Estimated by a model fitted to DFT

diamond-cubic carbon, diffusion of C-site Ru via C vacancies, 2- charge state | ML-predicted HSE06 | migration barrier 7.92 eV
4H-carborundum in P6₃mc, Na–C complex (Na_Si–Cᵢ) | ML-HSE06 (remark: shallow levels aren't counted) | transition level above valence band (0/-1) 1.57 eV